# Approximate values from a learned model for possibly hypothetical materials (not first-principles results)

compound	symmetry	system	functional	remark	result
TRHSe (Rb$_{3}$HSe$_{2}$O$_{8}$)	C2/m, #12	-	ML-r2SCAN	-	shear modulus G 12.4 GPa
Lu2O(SiO4)	P-1	(01-1) surface, from the bulk band edges	ML-HSE06	-	valence band maximum below the vacuum level 7.87 eV
InAs0.375P0.625/In0.625Al0.375As on InP(001)	-	-	ML-HSE06 + spin-orbit coupling	this method failed a lab check	ΔE$_{c}$ (In$_{0.625}$Al$_{0.375}$As relative to InAs$_{0.375}$P$_{0.625}$) 0.23 eV
Pb3Nb on amorphous Al2O3	-	-	ML-r2SCAN	a learned potential made the glass; this method failed a lab check	effective workfunction Φ$_{eff}$ 4.14 eV
Pu$_{2}$Cs$_{3}$Cl$_{13}$	Pnma, #62	-	ML-r2SCAN+rVV10	without LO-TO splitting	highest phonon wavenumber at q = 0 (without LO–TO splitting) 342 cm^-1
amorphous As38Sb11Se51	-	-	ML-r2SCAN+D3	a learned potential made the glass	estimated electronic band gap ignoring tail states 1.58 eV
interface between WB and O-terminated diamond(111)	-	-	ML-r2SCAN	-	interface energy -3.19 J m⁻²
LaCoV2	Cmcm	-	ML-r2SCAN	-	bulk elastic modulus 74 GPa
InIrFeTi	F$\bar{4}$3m, #216	-	ML-r2SCAN	-	formation energy -0.35 eV/atom
AgLaCa$_{2}$S$_{4}$(001) surface	P2/m, #10	-	ML-r2SCAN	-	surface energy σ 0.47 J m⁻²
TaCo$_{24}$Se$_{50}$	C2/m, #12	-	ML-r2SCAN+rVV10	-	formation energy -0.32 eV/atom
Fe4Se5	P4/n	-	ML-HSE06	-	estimated VBM–CBM gap 1.55 eV
a-AlCaSiO$_{x}$ (Al:Ca:Si = 35:34:31)	-	-	ML-r2SCAN	a learned potential made the glass	dielectric constant κ (static) 8.4
Ba2Bi2O5	P21/c	N on O's site	an ML model of the study of a defect (r2SCAN, against HSE06's band edges)	further charges may be stable	defect formation energy E$_{f}$ (E$_{F}$ at midgap, most favorable chemical potentials) 3.07 eV
a-Si-Sc-Mg-O-N (cation ratio Si:Sc:Mg = 80:14:6, N/(N+O) = 0.15)	-	-	ML-r2SCAN	a learned potential made the glass	estimated band gap E$_{g}$ including band-tail states 3.56 eV
CoAl(110) on ZnTiO3(0001) (ilmenite structure)	-	-	ML-r2SCAN+rVV10 with HSE06 band edges	-	E$_{c}$ − E$_{F}$ at the interface 1.64 eV